# Surrogate-model predictions for real and hypothetical materials (not calculations)

ML-r2SCAN+U run on LaWO4 (010) surface (space group Cmmm, No. 65) finished: ionization potential = 4.57 eV
ML-HSE06 + SOC run on In0.0625Al0.125Ga0.8125N/Al0.5Ga0.5N interface, pseudomorphic on GaN(10−10) (remark: this method failed a lab check) finished: valence band offset ΔEv (positive if lower in Al0.5Ga0.5N) = 0.26 eV
ML-DD-RSH-CAM run on Ge4Se9 (space group Pca21), F on Se's site (remark: further charges may be stable) finished: (+/0) charge transition level above the VBM = 1.45 eV
ML-r2SCAN with hybrid band edges run on GaN/a-Hf0.8Mg0.2O1.54N0.17 interface (remark: a learned potential made the glass; this method failed a lab check) finished: conduction band offset (barrier for electrons) = 1.63 eV
ML-r²SCAN run on Zr9SnTe17 (space group P3m1, No. 156) finished: room-temperature resistivity = 142 μΩ cm
ML-r2SCAN+rVV10 run on 1L-BiOI supported on NiSi2(111) finished: energy per unit area to separate the interface into unrelaxed slabs = 0.28 J/m2
ML-r²SCAN run on Co2PdS4 (space group Fd-3m) finished: orientation-averaged linear expansion coefficient α(300 K) = 8.5 ppm/K
an ML model of the study of adsorption in HSE06 (starting from r2SCAN+rVV10's structures) run on ZrZnNi5O11 (100) surface (space group P2/c, No. 13) finished: HSE06 ΔE_ads(C) = 3.70 eV